Estimated by a model fitted to DFT

At the ML-estimated HSE06 level, a Te atom occupying an O lattice site paired with a Be atom occupying a Zr lattice site (Te_O–Be_Zr) in HfZrO4 (HZO) (Pc) (ordered alloy phase) (remark: shallow levels aren't counted) shows a charge-state transition level (2+/4+) referenced to the VBM of 1.75 eV. According to ML-HSE06, an interstitial Ni atom paired with a Ta atom occupying a Hf lattice site (Ni_i–Ta_Hf) in baddeleyite-type hafnium oxide has a binding energy E_b for E_F at the CBM (energy cost of separating the pair) of 0.24 eV.